Surrogate-model predictions

compound	method	remark	work of separation [J/m^2]
Ra (110) deposited on Y3GaO6 (110)	surrogate r2SCAN+rVV10	this method failed a lab check: work of separation	0.84
Ni3N (10-11) deposited on NiSi (001)	surrogate r2SCAN+rVV10	-	4.34
RhSi (100) deposited on ThO2 (111)	surrogate r2SCAN+rVV10	this method failed a lab check: work of separation	1.14
BiInO3 (110) deposited on KTbS2 (10-14)	surrogate r2SCAN+rVV10	-	0.8
Pnnm Pd2B(010) on Pnma TlAgTe(100)	surrogate r2SCAN+rVV10	this method failed a lab check: work of separation	1.4
Fm-3m Cu(110) on P4/mbm Nb3B2(100)	surrogate r2SCAN+rVV10	-	3.75
LaPt2 (111) deposited on Mo (100)	surrogate r2SCAN+rVV10	-	3.15
Nb3Pt (110) deposited on Ar (110)	surrogate r2SCAN+rVV10	this method failed a lab check: work of separation	0.29
Mo3Si (100) deposited on Ag (110)	surrogate r2SCAN+rVV10	-	2.57
Pm-3m YbIn(110) on Pm-3m SrMg(100)	surrogate r2SCAN+rVV10	-	1.53
Cr(110) on Sc-ended ScB2(11−21) (aluminium diboride structure)	surrogate r2SCAN+rVV10	this method has passed no lab check, and failed one on pairs that react	2.7
HoRh (111) deposited on Pd3Sn (111)	surrogate r2SCAN+rVV10	-	2.99
ZrTe3 (001) deposited on LaRh2 (100)	surrogate r2SCAN+rVV10	-	1.76
monoclinic Ga2O3 (100) deposited on KBr (100)	surrogate r2SCAN+rVV10	-	0.31
V2O5 (001) deposited on Tm2O2S (0001)	surrogate r2SCAN+rVV10	-	0.52
Pm-3m RbCaF3(110) on F-43m GaAs(110)	surrogate r2SCAN+rVV10	-	0.67
TiAlN2 (001) [rock salt (100)] deposited on HoRh (100)	surrogate r2SCAN+rVV10	-	3.28
Ca (100) deposited on rhombohedral LaAlO3 (01-12)	surrogate r2SCAN+rVV10	this method failed a lab check: work of separation	1.17
LiGa (111) deposited on CoSi2 (111)	surrogate r2SCAN+rVV10	-	1.68
LaSb (100) deposited on Mo2N (001)	surrogate r2SCAN+rVV10	-	1.73
R-3c Ni3C(10-14) on Fm-3m HfC(100)	surrogate r2SCAN+rVV10	-	3.45
CuAlTe2 (001) deposited on cubic CdS (100)	surrogate r2SCAN+rVV10	-	1.68
ZnGa2O4 (111) deposited on InF3 (01-12)	surrogate r2SCAN+rVV10	-	1.08
V (100) deposited on PdTe2 (0001)	surrogate r2SCAN+rVV10	-	2.63